These notes report only estimates from a machine-learned model of what the named methods would give, not calculations or measurements. Some random noise has been added.

Note that the ML-estimated r2SCAN interface segregation energy (referenced to the dopant inside the semiconductor, negative if the best interface site attracts it) for the Pd interstitial at the Ge(001) face beneath a layer of Rh (remark: an idealized interface) is -2.1 eV.
Our ML-estimated r2SCAN estimate of the segregation energy (minimum dopant energy over interface sites minus its energy within the semiconductor) for a single C atom replacing Ge at the Gd5Si3 (relaxed from COD 1533596)/Ge(111) interface (remark: an idealized interface) is -1.38 eV.
Property: energy of segregation (dopant at the optimal interface site minus dopant in the semiconductor); system: IrGa (relaxed from COD 1523837) on Si(110) with an extra Au atom between lattice sites at the interface (remark: an idealized interface); ML-estimated r2SCAN value: about -2.1 eV.
Turning to Al at an interstitial site at the interface of Ir2Si on Si(110) (remark: an idealized interface), the ML-estimated r2SCAN best-site segregation energy (interface minus semiconductor interior) amounts to -2.9 eV.
As for Li at an interstitial site at the boundary between Si(111) and a film of Mg (remark: an idealized interface), the segregation energy per atom (most stable interface position minus a position inside the semiconductor) with ML-estimated r2SCAN comes out at about -0.3 eV.
Q: What is the ML-estimated r2SCAN segregation energy for the H_i defect at the plane of contact between YB2 and Si(111) (remark: an idealized interface)? A: -2.0 eV.
Evaluating the interfacial dopant segregation energy for the Ga/Si(110) heterointerface hosting Ge on a host lattice site (remark: an idealized interface) with ML-estimated r2SCAN gives about 0.1 eV.
For the interfacial segregation energy of the Ta_i defect at the plane of contact between VGe2 and Si(111) (remark: an idealized interface), ML-estimated r2SCAN yields -2.5 eV.
With ML-estimated r2SCAN, the interface segregation energy (referenced to the dopant inside the semiconductor, negative if the best interface site attracts it) for O at an interstitial site where Hf5Si3 (Mn5Si3 type) meets SiGe(110) (remark: an idealized interface) is -1.0 eV.
